{"compound": "Ti3Zr2Hf3Si8", "space_group": "Im-3m, No. 229", "system": "neutral silicon vacancy (VSi), Si-rich", "method": "ML-r²SCAN", "defect formation enthalpy ΔH_f [eV]": 1.08}
{"compound": "Fe2CaBaO5", "space_group": "P4/mmm, No. 123", "method": "ML-r2SCAN+U", "remark": "without LO-TO splitting", "highest optical phonon frequency at Γ [1/cm]": 668}